Q: What does ML-HSE06 with spin–orbit coupling give for In0.625Ga0.375As0.875P0.125/In0.375Al0.625As0.8125P0.1875 on InP(110) (remark: this method failed a lab check)?
A: The valence band lineup (In₀.₆₂₅Ga₀.₃₇₅As₀.₈₇₅P₀.₁₂₅ measured from In₀.₃₇₅Al₀.₆₂₅As₀.₈₁₂₅P₀.₁₈₇₅) is 0.29 eV.